# Learned estimates of DFT results for materials that may not exist

ML-r2SCAN+rVV10 run on Sr3Al2Sb4 (space group C2/c) finished: dE_g/dP = -51 meV/GPa
ML-DFT (r2SCAN) run on monoclinic Ba3O2Br2 (space group C2/m, monoclinic) finished: dE_g/dP = -43 meV/GPa
ML-r2SCAN+U run on triclinic Ca2CTa2O8 (space group P-1, triclinic) finished: dE_g/dP = -11 meV/GPa
ML-r2SCAN+rVV10 run on orthorhombic ReCsCl4 (space group Ama2, orthorhombic) finished: dE_g/dP = -30 meV/GPa
ML-r2SCAN+U run on rhombohedral AuLiSr2O6 (space group R-3, rhombohedral) finished: dE_g/dP = 4 meV/GPa
ML-r2SCAN+rVV10 run on triclinic Al25Cu5TeS39 (space group P1, triclinic) finished: dE_g/dP = 7 meV/GPa
ML-r2SCAN+U run on triclinic NbAlMn2O6 (space group P1, triclinic) finished: dE_g/dP = -18 meV/GPa
ML-DFT (r2SCAN) run on rhombohedral PaGaF6 (space group R-3, rhombohedral) finished: dE_g/dP = -131 meV/GPa
ML-DFT (r2SCAN) run on monoclinic HfY14C2O27 (space group P2, monoclinic) finished: dE_g/dP = 11 meV/GPa
ML-r2SCAN+rVV10 run on triclinic C24H14F12N4O8Rh2 (space group P-1, triclinic) finished: dE_g/dP = -7 meV/GPa
ML-r2SCAN+rVV10 run on triclinic C26H18Br4CuN4O2 (space group P-1, triclinic) finished: dE_g/dP = -23 meV/GPa
ML-DFT (r2SCAN) run on monoclinic Sr2Ge2As3N (space group C2, monoclinic) finished: dE_g/dP = -2 meV/GPa
ML-DFT (r2SCAN) run on tetragonal BaSi2B2O8 (space group P-42m, tetragonal) finished: dE_g/dP = 64 meV/GPa
ML-DFT (r2SCAN) run on trigonal NbTiAlO6 (space group P-31c, trigonal) finished: dE_g/dP = 10 meV/GPa
ML-DFT (r2SCAN) run on orthorhombic Sb2O5 (space group Pmma, orthorhombic) finished: dE_g/dP = 53 meV/GPa
ML-DFT (r2SCAN) run on pyrochlore Ru2Y2O7 finished: dE_g/dP = -5 meV/GPa
ML-r2SCAN+rVV10 run on cubic Ge5S6 (space group F-43m, cubic) finished: dE_g/dP = -133 meV/GPa
ML-r2SCAN+rVV10 run on triclinic KGe3 (space group P-1, triclinic) finished: dE_g/dP = 5 meV/GPa
ML-DFT (r2SCAN) run on rhombohedral Ti3Cd2O8 (space group R-3m, rhombohedral) finished: dE_g/dP = 8 meV/GPa
ML-DFT (r2SCAN) run on monoclinic CuSb2Pt2Rh2Se10 (space group P2/m, monoclinic) finished: dE_g/dP = -17 meV/GPa
ML-DFT (r2SCAN) run on cubic Cu3Na3Sb4 (space group I-43d, cubic) finished: dE_g/dP = -9 meV/GPa
ML-DFT (r2SCAN) run on cubic Mg2Sb2O7 (space group Fd-3m, cubic) finished: dE_g/dP = 55 meV/GPa
ML-DFT (r2SCAN) run on tetragonal Sr2Cs3F7 (space group I4/mmm, tetragonal) finished: dE_g/dP = 108 meV/GPa
ML-DFT (r2SCAN) run on orthorhombic MgB7 (space group Imma, orthorhombic) finished: dE_g/dP = -4 meV/GPa